Learned estimates of DFT results for possibly hypothetical materials:

When ZnMnH4 (P2/m) is calculated with ML-r2SCAN+U+rVV10, the estimated VBM–CBM gap is 1.21 eV.
We ran ML-r2SCAN meta-GGA on As in Co at 450 K and found that its free energy change per solute atom on segregation from the bulk to grain boundaries is -0.60 eV.
When a-Sb-Te-Sn (21 at.% Te and 9 at.% Sn, balance Sb) is calculated with ML-r2SCAN+rVV10 (remark: a learned potential made the glass), the modulus of elasticity in tension is 29.8 GPa.
We ran ML-r2SCAN+rVV10 on MgGa2Te2S2 (R-3m) and found that its B0 is 33.2 GPa.